Task: estimate the ML-r²SCAN result for the neutral Pd vacancy ($\mathrm{V_{Pd}}$) in cubic Pd$_{3}$As (Pm-3m) (in the palladium-rich limit).
Answer: defect formation energy without geometry optimisation 0.66 eV

Task: estimate the ML-r²SCAN result for the neutral Al vacancy ($\mathrm{V_{Al}}$) in orthorhombic Al$_{5}$N$_{3}$Te$_{3}$ (Pmm2) (in the aluminum-rich limit).
Answer: defect formation energy without geometry optimisation 5.9 eV

Task: estimate the ML-r²SCAN result for a neutral Ag vacancy in MgAg2In (Fm-3m) (Ag-rich).
Answer: defect formation energy without geometry optimisation 0.500 eV

Task: estimate the ML-r²SCAN result for the neutral Al vacancy ($\mathrm{V_{Al}}$) in tetragonal Al$_{4}$Ga$_{3}$AgCa$_{2}$ (P-4m2) (in the aluminum-rich limit).
Answer: defect formation energy without geometry optimisation 1.10 eV

Task: estimate the ML-r²SCAN result for the neutral Rh vacancy ($\mathrm{V_{Rh}}$) in hexagonal BiPdRh (P-62m) (in the rhodium-rich limit).
Answer: defect formation energy without geometry optimisation 0.512 eV

Task: estimate the ML-r²SCAN result for the neutral Si vacancy ($\mathrm{V_{Si}}$) in tetragonal Sc$_{2}$Be$_{3}$Si$_{5}$Ni$_{10}$ (I4/mmm) (in the silicon-rich limit).
Answer: defect formation energy without geometry optimisation 2.61 eV

Task: estimate the ML-r²SCAN+rVV10 result for the neutral Te vacancy ($\mathrm{V_{Te}}$) in rhombohedral LaSbTe$_{3}$ (R3m) (in the tellurium-rich limit).
Answer: defect formation energy without geometry optimisation 2.30 eV

Task: estimate the ML-r²SCAN result for the neutral P vacancy ($\mathrm{V_{P}}$) in orthorhombic CrHfP (Pnma) (in the phosphorus-rich limit).
Answer: defect formation energy without geometry optimisation 4.60 eV

Q: What does ML-r²SCAN give for a neutral Zn vacancy in Ta2Mg3Zn (P4/mmm) (Zn-rich)?
A: The defect formation energy without geometry optimisation is 1.24 eV.

Q: What does ML-r²SCAN give for the neutral Ni vacancy ($\mathrm{V_{Ni}}$) in tetragonal Ni$_{2}$YCaP$_{3}$ (I4/mmm) (in the nickel-rich limit)?
A: The defect formation energy without geometry optimisation is 1.07 eV.

Q: What does ML-r²SCAN give for the neutral Sb vacancy ($\mathrm{V_{Sb}}$) in tetragonal Au$_{15}$Zn$_{4}$Sb (P4/mmm) (in the antimony-rich limit)?
A: The defect formation energy without geometry optimisation is 0.57 eV.

Q: What does ML-r²SCAN give for the neutral C vacancy ($\mathrm{V_{C}}$) in cubic Sc$_{2}$C (Fd-3m) (in the carbon-rich limit)?
A: The defect formation energy without geometry optimisation is 2.50 eV.